Compound & Method & Remark & Result \\
\hline
interface of Ba$_x$Pb$_{1-x}$TiO$_3$ (x = 0.5) with BaSnO$_3$, coherently strained to (001)-oriented BaHf$_{0.25}$Ti$_{0.75}$O$_3$ & an ML model of a dielectric-dependent hybrid + SOC & this method failed a lab check & CBO (BaSnO$_3$ relative to Ba$_{0.5}$Pb$_{0.5}$TiO$_3$) -0.5 eV \\
interface of β-(Al$_x$Ga$_{1-x}$)$_2$O$_3$ (x = 0.625) with β-(In$_x$Ga$_{1-x}$)$_2$O$_3$ (x = 0.125), coherently strained to (010)-oriented β-Al$_{0.25}$Ga$_{1.75}$O$_3$ & an ML model of a dielectric-dependent hybrid + SOC & this method failed a lab check & CBO (β-In$_{0.25}$Ga$_{1.75}$O$_3$ relative to β-Al$_{1.25}$Ga$_{0.75}$O$_3$) -1.6 eV \\
interface of BaTiO$_3$ with LaLuO$_3$, coherently strained to (001)-oriented SrSnO$_3$ & an ML model of a dielectric-dependent hybrid + SOC & this method failed a lab check & CBO (LaLuO$_3$ relative to BaTiO$_3$) 3.6 eV \\
interface of KNbO$_3$ with SrHfO$_3$, coherently strained to (001)-oriented Ba$_{0.5}$Sr$_{0.5}$ZrO$_3$ & an ML model of a dielectric-dependent hybrid + SOC & this method failed a lab check & CBO (SrHfO$_3$ relative to KNbO$_3$) 3.0 eV \\
Ba0.5Pb0.5SnO3/CaSnO3 on SrZrO3(001) & an ML model of a dielectric-dependent hybrid + SOC & this method failed a lab check & CBO (CaSnO$_3$ relative to Ba$_{0.5}$Pb$_{0.5}$SnO$_3$) 0.7 eV \\
interface of K$_x$Ag$_{1-x}$NbO$_3$ (x = 0.5) with LaSc$_x$Lu$_{1-x}$O$_3$ (x = 0.75), coherently strained to (001)-oriented Ba$_{0.5}$Sr$_{0.5}$HfO$_3$ & an ML model of a dielectric-dependent hybrid + SOC & this method failed a lab check & CBO (LaSc$_{0.75}$Lu$_{0.25}$O$_3$ relative to K$_{0.5}$Ag$_{0.5}$NbO$_3$) 3.2 eV \\
interface of SrGeO$_3$ with KTaO$_3$, coherently strained to (001)-oriented KTaO$_3$ & an ML model of a dielectric-dependent hybrid + SOC & this method failed a lab check & CBO (KTaO$_3$ relative to SrGeO$_3$) 1.3 eV \\
interface of Ba$_x$Sr$_{1-x}$TiO$_3$ (x = 0.5) with Ba$_x$Pb$_{1-x}$TiO$_3$ (x = 0.5), coherently strained to (001)-oriented SrTiO$_3$ & an ML model of a dielectric-dependent hybrid + SOC & this method failed a lab check & CBO (Ba$_{0.5}$Pb$_{0.5}$TiO$_3$ relative to Ba$_{0.5}$Sr$_{0.5}$TiO$_3$) -0.1 eV \\
β-ScIn0.5Lu0.5O3/β-Ga2O3 on β-In0.25Ga1.75O3(001) & an ML model of a dielectric-dependent hybrid + SOC & this method failed a lab check & CBO (β-Ga$_2$O$_3$ relative to β-ScIn$_{0.5}$Lu$_{0.5}$O$_3$) -1.4 eV \\
interface of β-Al$_{0.75}$In$_{0.5}$Ga$_{0.75}$O$_3$ with β-Al$_x$In$_{1-x}$GaO$_3$ (x = 0.75), coherently strained to ($\bar{2}$01)-oriented β-Al$_{0.25}$Ga$_{1.75}$O$_3$ & an ML model of a dielectric-dependent hybrid + SOC & this method failed a lab check & CBO (β-Al$_{0.75}$In$_{0.25}$GaO$_3$ relative to β-Al$_{0.75}$In$_{0.5}$Ga$_{0.75}$O$_3$) 0.3 eV \\
interface of β-AlGaO$_3$ with β-Al$_{0.25}$In$_{0.25}$Ga$_{1.5}$O$_3$, coherently strained to (001)-oriented β-Ga$_2$O$_3$ & an ML model of a dielectric-dependent hybrid + SOC & this method failed a lab check & CBO (β-Al$_{0.25}$In$_{0.25}$Ga$_{1.5}$O$_3$ relative to β-AlGaO$_3$) -0.9 eV \\
LaGaO3/Ba0.5Pb0.5TiO3 on AgNbO3(001) & an ML model of a dielectric-dependent hybrid + SOC & this method failed a lab check & CBO (Ba$_{0.5}$Pb$_{0.5}$TiO$_3$ relative to LaGaO$_3$) -2.2 eV \\
interface of Ba$_{0.5}$Ca$_{0.5}$Hf$_{0.25}$Sn$_{0.75}$O$_3$ with Ba$_x$Pb$_{1-x}$TiO$_3$ (x = 0.5), coherently strained to (001)-oriented Ba$_{0.5}$Sr$_{0.5}$TiO$_3$ & an ML model of a dielectric-dependent hybrid + SOC & this method failed a lab check & CBO (Ba$_{0.5}$Pb$_{0.5}$TiO$_3$ relative to Ba$_{0.5}$Ca$_{0.5}$Hf$_{0.25}$Sn$_{0.75}$O$_3$) -1.2 eV \\
interface of BiScO$_3$ with LaGa$_x$Sc$_{1-x}$O$_3$ (x = 0.5), coherently strained to (001)-oriented BiScO$_3$ & an ML model of a dielectric-dependent hybrid + SOC & this method failed a lab check & CBO (LaGa$_{0.5}$Sc$_{0.5}$O$_3$ relative to BiScO$_3$) 2.1 eV \\
interface of KTa$_x$Nb$_{1-x}$O$_3$ (x = 0.5) with BaHf$_x$Sn$_{1-x}$O$_3$ (x = 0.75), coherently strained to (001)-oriented KNbO$_3$ & an ML model of a dielectric-dependent hybrid + SOC & this method failed a lab check & CBO (BaHf$_{0.75}$Sn$_{0.25}$O$_3$ relative to KTa$_{0.5}$Nb$_{0.5}$O$_3$) 2.8 eV \\
interface of K0.5Na0.5SbO3 with KNbO3 grown on BiAl0.25Sc0.75O3(001) & an ML model of a dielectric-dependent hybrid + SOC & this method failed a lab check & CBO (KNbO$_3$ relative to K$_{0.5}$Na$_{0.5}$SbO$_3$) 1.2 eV \\